HgBe₈MgTe₁₀ (Pmc2₁, no. 26) | ML-r²SCAN | max. phonon frequency 540 cm^-1
VPuS₃ (Pnma, no. 62) | ML-r²SCAN | mean-field estimate of the ordering temperature 402 K
BAs (110) (F4̄3m)/ZrO₂ (100) (Pca2₁) junction | ML-r2SCAN+rVV10 with HSE06 band edges | CBM of BAs relative to ZrO₂ 0.3 eV
ScMnKF₆ (P3̄1c, no. 163) | ML-r2SCAN+U | density-of-states mass md* for holes 26 m_0
C₆H₅Cl₃O₂ (P1̄, no. 2) | ML-r2SCAN+rVV10 shifted to the HSE06 gap | direct optical absorption onset E_onset at 10 μm⁻¹ 5.1 eV
Ag₂IrMg₈ (Immm, no. 71) | ML-r²SCAN | absorption cross section per unit volume of a small sphere in water from 400 to 700 nm 16 μm²/μm³
RuAg₂GeS₄ (I4̄2m, no. 121), T/K = 300 | ML-r²SCAN | anharmonic linewidth/frequency (heat-capacity-weighted, %) 4.5
Hf₄CuLa₈O₂₀ (Pm, no. 6) | ML-HSE | predicted minimum vertical band gap in the presence of SOC 1.6 eV
K2Zn2O3 (C2/m) | ML-r2SCAN shifted to the HSE06 gap | birefringence at 589 nm 0.06
ZnInPd₄Sc₂ (P4/mmm, no. 123) | ML-r²SCAN | imaginary part of the interband dielectric function at 1.25 eV 11
VPt3 (Pm-3m), (110) surface | ML-r²SCAN | mean tensile surface stress (τ11 + τ22)/2 2.5 N/m
BaP2TeS8 (R-3) | ML-r²SCAN | formation energy with SOC -0.6 eV per atom
HfPO₅ (P2₁2₁2₁, no. 19) | ML-r2SCAN+U shifted to the HSE06 gap | refractive index along the c axis at 589 nm 1.7
CsMn4O8 (P-1) | ML-r2SCAN+U | density-of-states mass md* for holes 6 m_0
Lu₂F₇ (P2₁/m, no. 11), (010) face | ML-r2SCAN+rVV10 | E − E_VBM of occupied surface states 0.19 eV
Ag₃Nb₂Sr₃SbO₁₂ (P1̄, no. 2) | ML-r2SCAN shifted to the HSE06 gap | predicted energy difference ΔE (absorption onset minus band gap) 0.71 eV